Approximate values: calculated results with some random noise added.

Note that the approximate r2SCAN+rVV10 work of separation for P4/nmm BiOCl(001) on F-43m NbRuSb(100) is about 0.42 J/m².
The work of separation for R-3c Fe2O3(0001) on Fm-3m GeTe(111), according to approximate r2SCAN+rVV10, is about 1.0 J/m².
Question: For ZrRu(111) (Pm-3m)/Al2O3(0001) (R-3c) (remark: this method failed a lab check: work of separation), what is the work of separation in approximate r2SCAN+rVV10? Answer: about 4.13 J/m².
The short answer is that the approximate r2SCAN+rVV10 work of separation for Ba2ZnO3(001) (C2/c)/BaSrTi2O6(110) (I4mm) [perovskite (100)] is about 2.05 J/m².
Approximate r2SCAN+rVV10 | HfMo2(111) (Fd-3m)/NdSb(100) (Fm-3m) | work of separation | 2.69 J/m²
The table lists the approximate r2SCAN+rVV10 work of separation for SrGa4(112) (I4/mmm)/FePd(001) (P4/mmm) as 2.15 J/m².
With approximate r2SCAN+rVV10, the work of separation for CdS(100) (F-43m)/LaN(100) (Fm-3m) is about 0.94 J/m².
For Fd-3m C(100) on Fm-3m BaO(100), the approximate r2SCAN+rVV10 work of separation is 1.33 J/m².
Our approximate r2SCAN+rVV10 estimate of the work of separation for TmIn3(100) (Pm-3m)/MgTa2O6(100) (P4_2/mnm) (remark: this method failed a lab check: work of separation) is about 1.32 J/m².
Evaluating the work of separation for SnO2(110) (P4_2/mnm)/CdO(100) (Fm-3m) with approximate r2SCAN+rVV10 gives about 1.9 J/m².
For I41/a BaAu2O4(100) on Fm-3m HfO2(111), the approximate r2SCAN+rVV10 work of separation is about 1.72 J/m².
The approximate r2SCAN+rVV10 functional places the work of separation for P63mc CdS(11-20) on F-43m LiZnN(100) at 1.22 J/m².
[approximate r2SCAN+rVV10] The work of separation for Ca2GeO4(100) (Pnma)/Bi2O2Se(112) (I4/mmm) is about 1.6 J/m².
Result for Ti3AlC(110) (Pm-3m)/HfMo2(110) (Fd-3m), approximate r2SCAN+rVV10 level, work of separation: about 4.9 J/m².
